crystal; symmetry; theory; localized surface plasmon resonance quality factor −ε1/ε2 at 633 nm
Mg-In-Fe-Pd compound Mg₂In₆Fe₃Pd₂₇; P1̄; ML-r²SCAN; 0.4
LaYCu₆Si₂Rh; Amm2; ML-r²SCAN; 0.2
Zn-Ga compound ZnGa; C2/m; ML-r²SCAN; 0.8
Y-Ga compound Y₅Ga₃; Cmmm; ML-r²SCAN; 0.1
LaRh2Ga; Pnma; ML-r²SCAN; 0.0
AgGe (silver germanide); P6₃/mmc; ML-r²SCAN; 1.2
MgPd4Ni; Cmmm; ML-r²SCAN; 0.6
V-Nb-Rh compound VNb₂Rh; Ama2; ML-r²SCAN; 0.2